Read every value below as a machine-learned estimate of what the stated method would give, not as a calculation or measurement. Some random noise has been added.

Method: estimated r2SCAN meta-GGA; property: interface segregation energy (lowest-energy interface site minus semiconductor bulk site); structure: the Se_Si substitutional defect at the Hf₂Pd/Si(001) interface (remark: an idealized interface); value: about -2.3 eV.
System: the complex formed when Ni at an interstitial site joins a vacancy whose nearest neighbours include one Sn in diamond cubic Si (Fd-3m) (remark: all defects neutral); functional: estimated HSE06 hybrid DFT; stepwise interstitial binding energy: 2.6 eV.
Estimated relaxed separation work (lower of the values for leaving the impurity on the film or on the substrate) for MoSi₂(001) (molybdenum disilicide type) covered first with 9.1 atoms of Mg per square nanometre and then with Re(0001) (remark: not checked against measurements) (estimated r2SCAN meta-GGA): 2.26 J/m².
For the work of separation (relaxed separated slabs minus the joined interface, per unit area, with the impurity on its preferred side) for the Rh(111)/BeAl₂O₄(100) (olivine type) stack with 6.2e14 atoms/cm² of B between the layers (remark: this method failed a lab check: a work of adhesion's change between two substrates), the estimated r2SCAN+rVV10 value is 2.5 J/m².
Turning to the nearest-neighbour configuration of In substituting for Mo and an extra Zr atom on the monolayer in monolayer MoS₂, the estimated HSE06 hybrid DFT pairing energy (isolated neutral defects minus neutral pair, positive if bound) amounts to 2.5 eV.
The table lists the estimated r2SCAN meta-GGA work of separation (relaxed separated slabs minus the joined interface, per unit area, with the impurity on its preferred side) for a film of Ag(111) on YB₆(111) (calcium hexaboride type) with H at a coverage of 0.62 ML at the interface (remark: not checked against measurements) as 0.63 J/m².
Note that the estimated r2SCAN meta-GGA dopant segregation energy (positive if the dopant prefers the semiconductor interior to every interface site) for one Al atom in place of a host Si atom at the interface of Si(001) with an overlayer of Pd₃B (remark: an idealized interface) is -2.28 eV.
For NiAl(110) on Ti-ended TiB₂(0001) (aluminium diboride type) with F at a dose of 1.3e15 cm^-2 between them (remark: not checked against measurements), we find the estimated r2SCAN meta-GGA work of separation (relaxed separated slabs minus the joined interface, per unit area, with the impurity on its preferred side) to be 0.13 J/m².
Estimated HSE06 hybrid DFT predicts the pairing energy for neutral defects (energy released on pairing) for C on Ge's site next to Pt on Ge's site in diamond-cubic Ge (Fd-3m) to be -0.08 eV.
At the estimated HSE06 hybrid DFT level, the total cluster binding energy for the vacancy-centred Al2SeV cluster in diamond-cubic germanium (Fd-3m) (remark: all defects neutral) is 3.3 eV.
Estimated HSE06 hybrid DFT binding energy (positive if they attract) (between neutral defects) for a zirconium–fluorine defect pair (ZrSi–FSi) in Si-I: 3.06 eV.
The estimated r2SCAN+rVV10 number for the relaxed separation energy per unit area of Cr(110) deposited over H at 8.6 atoms per nm² on SiO₂(111) (α-cristobalite structure) (remark: this method failed a lab check: a work of adhesion's change between two substrates) is 1.2 J/m².
Within the estimated HSE06 hybrid DFT approximation, the binding energy E_b (energy released on pairing) for neutral pair from neutral constituents for P on Te's site next to interstitial Ni in ZnTe (F-43m) takes the value 2.3 eV.
The work of separation for an overlayer of Ag(001) on ZrO₂(001) (tetragonal zirconia structure) with B at 10.8 atoms per nm² at the buried interface (remark: not checked against measurements), according to estimated r2SCAN meta-GGA, is about 0.7 J/m².
Evaluating the relaxed work of separation (impurity left on the energetically preferred surface) for B-ended HfB₂(0001) (aluminium diboride type) covered first with 5.0 atoms of Cl per square nanometre and then with Ag(111) (remark: not checked against measurements) with estimated r2SCAN meta-GGA gives 0.4 J/m².
